Estimates for ideal, clean interfaces

* Li2PdO2(011) [Immm] with a Nb5N6(0001) [P63/mcm] overlayer: estimated r2SCAN+rVV10 (remark: this method failed a lab check: work of separation) W_sep 2.14 J m-2